About these data: all values are estimated by a machine-learned model of the named method and are neither calculated nor measured. Some random noise has been added.

Result for an Al–Ta defect pair (Al_i–Ta_i) in Cu2O (copper(I) oxide) (Pn-3m, cubic), ML-predicted HSE06 level, pairing energy (neutral defects, positive = bound): 1.4 eV.
Within the ML-predicted HSE06 approximation, the binding energy E<sub>b</sub> (neutral pair from neutral constituents, > 0 is attractive) for a nearest-neighbor H<sub>Ge</sub>–W<sub>i</sub> pair in zinc-blende GeSi (long-range-ordered alloy) takes the value 1.95 eV.
If you need the dopant segregation energy for an extra Ag atom between lattice sites at the interface that Si(110) forms with Hf₂Au (remark: an idealized interface), ML-predicted r²SCAN gives -2.49 eV.
With ML-predicted r²SCAN, the bulk-to-interface transfer energy (dopant energy at the best interface site minus that in the semiconductor) for a single Ga atom replacing Ge at the plane of contact between ZrSi and Ge(111) (remark: an idealized interface) is about -0.49 eV.
For a complex of an interstitial Nb atom and a Na dopant on an In site in zinc-blende indium(III) phosphide (No. 216), ML-predicted HSE06 gives the complex binding energy (positive means attraction) for neutral pair from neutral constituents as 2.9 eV.
For interstitial Pt next to interstitial S in diamond-cubic Ge (Fd-3m), we find the ML-predicted HSE06 binding energy (positive if they attract) (between neutral defects) to be 0.8 eV.
ML-predicted r²SCAN puts the segregation energy (best interface site versus semiconductor bulk, negative values favour pile-up) for Os on Si(100) with substitutional N at the interface (remark: an idealized interface) at -1.8 eV.
The ML-predicted r²SCAN number for the interface segregation energy (lowest-energy interface site minus semiconductor bulk site) of the Zn interstitial at the interface between Zn and SiGe(110) (remark: an idealized interface) is -2.29 eV.
Based on ML-predicted r²SCAN, the segregation energy per atom (most stable interface position minus a position inside the semiconductor) for GdSi₂ on Si(100) with F at an interstitial site at the interface (remark: an idealized interface) is estimated at -3.0 eV.
